Output of a DFT surrogate for possibly hypothetical materials:

## orthorhombic Dy2O3 (dysprosium oxide) (Pccn), substitutional vanadium impurity at the Dy site
ML-r²SCAN with HSE06 band edges results
remark: further charges may be stable; 4f levels left out
acceptor level (0/-1) above E_v: 3.92 eV

## monoclinic MgSiO3 (C2/c), substitutional Li impurity at the Mg site
ML-r²SCAN with HSE06 band edges results
remark: further charges may be stable
acceptor level (0/-1) above E_v: 1.89 eV

## cubic Mg3SrTe4 (magnesium strontium telluride) (P-43m), substitutional vanadium impurity at the Mg site
ML-r²SCAN+rVV10 with HSE06 band edges results
remark: further charges may be stable
acceptor level (0/-1) above E_v: 2.94 eV

## orthorhombic Y2S3 (yttrium sulfide) (Fddd), substitutional Zr impurity at the Y site
ML-r²SCAN+rVV10 with HSE06 band edges results
remark: further charges may be stable
acceptor level (0/-1) above E_v: 2.73 eV

## BaHgSe2 (Pmc21), K on Ba's site
ML-r²SCAN+rVV10 with HSE06 band edges results
remark: further charges may be stable
acceptor level (0/-1) above E_v: 0.16 eV

## In7BAs8S32 (P-4), Mn on S's site
ML-r²SCAN+rVV10 with HSE06 band edges results
remark: further charges may be stable
acceptor level (0/-1) above E_v: 1.90 eV

## orthorhombic SrSc2O4 (strontium scandium oxide) (Pnma), substitutional Zr impurity at the Sc site
ML-r²SCAN with HSE06 band edges results
remark: further charges may be stable
acceptor level (0/-1) above E_v: 5.12 eV

## tetragonal Cu2Cd2CrZnAl4Te12 (I-42m), missing Te atom
ML-HSE06 results
remark: further charges may be stable
acceptor level (0/-1) above E_v: 0.93 eV

## hexagonal CN (P6_3mc), substitutional O impurity at the N site
ML-HSE06 results
remark: further charges may be stable
acceptor level (0/-1) above E_v: 4.12 eV

## orthorhombic MgSc2S4 (magnesium scandium sulfide) (Cmc2_1), missing Sc atom
ML-r²SCAN+rVV10 with HSE06 band edges results
remark: further charges may be stable
acceptor level (0/-1) above E_v: 0.67 eV

## orthorhombic Hf9BeIn3N21 (hafnium beryllium indium nitride) (Fddd), missing N atom
ML-DD-RSH-CAM results
remark: further charges may be stable
acceptor level (0/-1) above E_v: 1.68 eV

## trigonal RbScHf2Se6 (rubidium scandium hafnium selenide) (P-31m), missing Rb atom
ML-r²SCAN+rVV10 with HSE06 band edges results
remark: further charges may be stable
acceptor level (0/-1) above E_v: 0.05 eV

## MgGa2TiO6 (P2/c), Au on Ga's site
ML-DD-RSH-CAM results
remark: further charges may be stable
acceptor level (0/-1) above E_v: 3.86 eV

## monoclinic LuSbO4 (P2/c), Sb-on-Lu antisite defect
ML-DD-RSH-CAM results
remark: further charges may be stable
acceptor level (0/-1) above E_v: 5.46 eV

## monoclinic La2Zr2O7 (lanthanum zirconium oxide) (C2/m), substitutional vanadium impurity at the Zr site
ML-r²SCAN with HSE06 band edges results
remark: further charges may be stable
acceptor level (0/-1) above E_v: 4.14 eV

## monoclinic Co2BiBP2O10 (P2_1/m), substitutional N impurity at the O site
ML-DD-RSH-CAM results
remark: further charges may be stable
acceptor level (0/-1) above E_v: 2.90 eV

## Al2Mg3Si3O12 garnet, substitutional Be impurity at the Al site
ML-HSE06 results
remark: further charges may be stable
acceptor level (0/-1) above E_v: 1.03 eV

## monoclinic MnZn2P2 (manganese zinc phosphide) (Cm), missing Mn atom
ML-HSE06 results
remark: further charges may be stable
acceptor level (0/-1) above E_v: 0.24 eV

## orthorhombic ZnHf2O5 (zinc hafnium oxide) (Cmcm), substitutional Cl impurity at the O site
ML-r²SCAN with HSE06 band edges results
remark: further charges may be stable
acceptor level (0/-1) above E_v: 4.92 eV

## Ta2O5 (Pmmn), Co on Ta's site
ML-r²SCAN+rVV10 with HSE06 band edges results
remark: further charges may be stable
acceptor level (0/-1) above E_v: 1.09 eV

## Al4SiAs2Te (I-4), Ge on As's site
ML-HSE06 results
remark: further charges may be stable
acceptor level (0/-1) above E_v: 0.38 eV

## monoclinic Ca2PtSnO6 (calcium platinum tin oxide) (P2_1/c), substitutional vanadium impurity at the Sn site
ML-r²SCAN with HSE06 band edges results
remark: further charges may be stable
acceptor level (0/-1) above E_v: 2.08 eV

## monoclinic NH4AlGeO4 (Cc), missing Ge atom
ML-r²SCAN with HSE06 band edges results
remark: further charges may be stable
acceptor level (0/-1) above E_v: 2.95 eV

## orthorhombic UGeTe4 (Cmc2_1), missing U atom
ML-HSE06 results
remark: further charges may be stable
acceptor level (0/-1) above E_v: 0.37 eV

## Lu2Zn2O5 (Pca21), Zn on Lu's site
ML-HSE06 results
remark: further charges may be stable
acceptor level (0/-1) above E_v: 0.48 eV

## Ba3Al2F12 (Pnnm), S on F's site
ML-r²SCAN with HSE06 band edges results
remark: further charges may be stable
acceptor level (0/-1) above E_v: 4.76 eV

## monoclinic Cd2V6Ca10P2O33 (C2), substitutional Li impurity at the Cd site
ML-HSE06 results
remark: further charges may be stable
acceptor level (0/-1) above E_v: 0.92 eV

## BaSbO2Cl (Cmcm), Ge on Sb's site
ML-r²SCAN with HSE06 band edges results
remark: further charges may be stable
acceptor level (0/-1) above E_v: 1.56 eV

## cubic HfS2 (hafnium sulfide) (Fd-3m), substitutional Al impurity at the Hf site
ML-HSE06 results
remark: further charges may be stable
acceptor level (0/-1) above E_v: 0.18 eV

## monoclinic K3Ac2BiSe6 (potassium actinium bismuth selenide) (C2/m), missing K atom
ML-r²SCAN with HSE06 band edges results
remark: further charges may be stable
acceptor level (0/-1) above E_v: 0.46 eV

## Ho2CF2 (P-3m1), C on F's site
ML-DD-RSH-CAM results
remark: further charges may be stable; 4f levels left out
acceptor level (0/-1) above E_v: 1.07 eV